Output of a DFT surrogate for materials that may not exist.

crystal & symmetry & system & theory & κ$_{lat}$ without phonon-isotope scattering [W m-1 K-1] \\
\hline
Sn$_2$GeO$_4$ & C2/m & at a temperature of 300 K & ML-r2SCAN+U & 5.3 \\